# Learned estimates of DFT results

We ran ML-BEEF-vdW, on RPBE's structures on the (101̄1) hexagonal P₃Se₄ surface (No. 176) and found that its BEEF-vdW hydrogen adsorption energy E_ads is 0.07 eV. We ran ML-r2SCAN meta-GGA on hexagonal DyPtSn (No. 189) and found that its modulus of elasticity in shear is 57 GPa. When the (403̄) monoclinic Hf₂Be₂GePbO₁₀ surface (No. 12) (from the bulk band edges) is calculated with ML-HSE06 hybrid DFT, the valence band maximum below the vacuum level is 8.28 eV. We ran ML-r2SCAN meta-GGA on melt-quenched amorphous TaAl (atomic ratio Ta:Al = 80:20) (remark: a learned potential made the glass) and found that its mass density ρ_m is 14.06 g/cm3.